# A fitted model's guesses for possibly hypothetical materials (not first-principles results)

Calculations on AlInP2(112) (P-4m2) [zincblende (110)] deposited on ZnTiO3(0001) (R-3) with ML-r2SCAN+rVV10 (remark: this method failed a lab check) yield an ideal work of separation of 0.97 J m⁻².
Calculations on NbSb2(20-1) (C2/m) deposited on BaHBr(001) (P4/nmm) with ML-r2SCAN+rVV10 (remark: this method failed a lab check) yield an ideal work of separation of 0.31 J m⁻².
With ML-r2SCAN+rVV10, we obtain for KLaO2(0001) (R-3m) deposited on ZnSiO3(110) (C2/c), fit 2 (remark: this method failed a lab check) an ideal work of separation of 0.33 J m⁻².
Calculations on GeTe(111) (Fm-3m) deposited on ZrO2(101) (P42/nmc) with ML-r2SCAN+rVV10 (remark: this method failed a lab check) yield an ideal work of separation of 0.48 J m⁻².
Calculations on CuTe(001) (Pmmn) deposited on SrZrO3(100) (Pm-3m) with ML-r2SCAN+rVV10 (remark: this method failed a lab check) yield an ideal work of separation of 0.42 J m⁻².
With ML-r2SCAN+rVV10, we obtain for LuRh2(100) (Fd-3m) deposited on NdSb(100) (Fm-3m) (remark: this method failed a lab check) an ideal work of separation of 2.30 J m⁻².
Calculations on YNi2(100) (Fd-3m) deposited on Li(100) (Im-3m) with ML-r2SCAN+rVV10 (remark: this method failed a lab check) yield an ideal work of separation of 1.92 J m⁻².
With ML-r2SCAN+rVV10, we obtain for R3m BaTiO3(11-20) on Im-3m Fe(110) (remark: this method failed a lab check) an ideal work of separation of 1.96 J m⁻².
With ML-r2SCAN+rVV10, we obtain for SiC2N4(110) (Pn-3m) deposited on CuBS2(101) (I-42d) (remark: this method failed a lab check) an ideal work of separation of 0.56 J m⁻².
With ML-r2SCAN+rVV10, we obtain for CoSn(0001) (P6/mmm) deposited on SmRh(111) (Pm-3m) (remark: this method failed a lab check) an ideal work of separation of 3.31 J m⁻².
Calculations on Pm-3m Rb3AuO(110) on I4/mmm Na2HgO2(110), fit 2 with ML-r2SCAN+rVV10 (remark: this method failed a lab check) yield an ideal work of separation of 0.28 J m⁻².
Calculations on Fm-3m Cu(100) on Fm-3m Cu(111) with ML-r2SCAN+rVV10 (remark: this method failed a lab check) yield an ideal work of separation of 3.51 J m⁻².
With ML-r2SCAN+rVV10, we obtain for InSb(111)A (F-43m) deposited on MgTa2O6(101) (P42/mnm) (remark: this method failed a lab check) an ideal work of separation of 0.55 J m⁻².
Calculations on MgSe(100) (Fm-3m) deposited on InOF(100) (Fddd) with ML-r2SCAN+rVV10 (remark: this method failed a lab check) yield an ideal work of separation of 1.13 J m⁻².
With ML-r2SCAN+rVV10, we obtain for Ta5B6(010) (Cmmm) deposited on LuNbO4(010) (C2/c) (remark: this method failed a lab check) an ideal work of separation of 1.59 J m⁻².
Calculations on FePt(101) (P4/mmm) deposited on Ti2N(110) (P42/mnm) with ML-r2SCAN+rVV10 (remark: this method failed a lab check) yield an ideal work of separation of 4.28 J m⁻².
With ML-r2SCAN+rVV10, we obtain for Bi2OS2(001) (P4/nmm) deposited on ZnWO4(010) (P2/c) (remark: this method failed a lab check) an ideal work of separation of 0.54 J m⁻².
With ML-r2SCAN+rVV10, we obtain for Nb4O5(100) (P42/nmc) deposited on W2C(010) (Pbcn) (remark: this method failed a lab check) an ideal work of separation of 4.58 J m⁻².
Calculations on P63/mmc MoSe2(0001) on P63/mmc V2AlC(0001) with ML-r2SCAN+rVV10 (remark: this method failed a lab check) yield an ideal work of separation of 1.88 J m⁻².
With ML-r2SCAN+rVV10, we obtain for P-3m1 PtSe2(0001) on R-3c RhF3(0001) (remark: this method failed a lab check) an ideal work of separation of 0.98 J m⁻².
Calculations on Pm-3m TlBr(110) on Fm-3m HfO2(110), fit 2 with ML-r2SCAN+rVV10 (remark: this method failed a lab check) yield an ideal work of separation of 0.84 J m⁻².
Calculations on Cu3TaSe4(100) (P-43m) deposited on Al2O3(0001) (R-3c) with ML-r2SCAN+rVV10 (remark: this method failed a lab check) yield an ideal work of separation of 0.89 J m⁻².
With ML-r2SCAN+rVV10, we obtain for I4/mmm CsAuCl3(001) on P-4m2 HgCdTe2(100) [zincblende (110)] (remark: this method failed a lab check) an ideal work of separation of 0.16 J m⁻².
Calculations on R-3m KPrS2(10-14) on Fm-3m RbCl(100) with ML-r2SCAN+rVV10 (remark: this method failed a lab check) yield an ideal work of separation of 0.43 J m⁻².